Please note that all values here are machine-learned estimates of the indicated method's results, not actual calculations or measurements. Some random noise has been added.

What does ML-predicted r2SCAN give for the interfacial segregation energy of the Zn/SiGe(001) heterointerface hosting an extra Ti atom between lattice sites (remark: an idealized interface)? -1.44 eV.
If ML-predicted HSE06 is used for a defect pair in Ge (Fd-3m) with F substituting for Ge next to a substitutional Zr atom, the resulting neutral binding energy (referenced to the two isolated neutral defects, positive if pairing is favoured) is 2.7 eV.
For the Mo_i defect placed at the TiPt3-on-Si(111) interface (remark: an idealized interface), the ML-predicted r2SCAN minimum segregation energy (interface minus semiconductor interior, at the most favourable site) is -1.4 eV.
Result for an empty Hf lattice site as a nearest neighbour of a single F atom replacing O in HfSiO4 (I41/amd), ML-predicted HSE06 level, pair dissociation energy (energy needed to split the neutral pair into isolated neutral defects): about 6.5 eV.
Density functional theory with ML-predicted r2SCAN puts the interfacial work of separation for Pd(001) on In2O3(110) (bixbyite structure) with 2.8 atoms/nm² of F where the two meet (remark: not checked against measurements) at about 0.9 J/m2.
Estimated neutral-state binding energy for the Zn interstitial paired with the Y-on-Si substitution at nearest-neighbour distance in silicon (ML-predicted HSE06): 2.75 eV.
Within the ML-predicted r2SCAN approximation, the best-site segregation energy (interface minus semiconductor interior) for Ag at an interstitial site at the Si(111) face beneath a layer of TiGe2 (C54) (remark: an idealized interface) takes the value about -1.7 eV.
The relaxed separation energy per unit area that ML-predicted r2SCAN+rVV10 assigns to fluorite-type ThO2(111) coated with TiN(001), with 4.2 atoms of C per square nanometre at the boundary (remark: this method failed a lab check: a work of adhesion's change between two substrates) is 1.2 J/m2.
Here the segregation energy per dopant atom for the Cr_i defect in the interfacial region of amorphous Ca0.8Ge0.2O1.2/SiGe(001) (remark: an idealized interface; a learned potential made the glass) is given by ML-predicted r2SCAN as -1.6 eV.
As for zircon, ZrSiO4 with the Pd interstitial sitting right next to Hf occupying one Si site, the complex binding energy (sum of the two neutral formation energies minus that of the neutral pair) with ML-predicted HSE06 comes out at about 0.7 eV.
The dopant segregation energy (best interface site relative to the semiconductor interior, negative if the interface is preferred) obtained with ML-predicted r2SCAN for Ga on the Si sublattice at an interface site in the ZrNi3 (relaxed from COD 1523228)/Si(001) stack (remark: an idealized interface) is -0.8 eV.
The value we adopt for the ML-predicted HSE06 pairing energy (isolated neutral defects minus neutral pair, positive if bound) of a pair of adjacent defects in SnO comprising the Cl-on-O substitution and the Si_Sn substitutional defect is about 1.13 eV.
ML-predicted r2SCAN predicts the relaxed interfacial work of separation for In(101) on ζ-Fe2N-type Mo2C(111) with O at an areal density of 10.2 nm^-2 where the two meet (remark: not checked against measurements) to be about 1.3 J/m2.
Within the ML-predicted HSE06 approximation, the overall cluster binding energy (all species neutral, positive when more stable than the fully separated parts) for a complex of one vacancy and one Sb and two Si on adjoining lattice sites in Ge takes the value 1.7 eV.
According to ML-predicted HSE06, the binding energy for the Te_Si substitutional defect in the first coordination shell of substitutional Cd in silicon (remark: all defects neutral) equals 2.3 eV.
At the ML-predicted r2SCAN+rVV10 level, the relaxed adhesion energy (work per area to split the interface, minimized over which surface keeps the impurity) for the interface between Au(001) and TaC(001) (rock salt structure) containing 12.6 O atoms per square nanometre (remark: this method has passed no lab check, and failed one on pairs that react) is about 0.6 J/m².
The ML-predicted HSE06 total binding energy (neutral cluster relative to all its separate neutral parts, positive if bound) for the dopant-decorated vacancy AlSb2V in Ge is 3.3 eV.
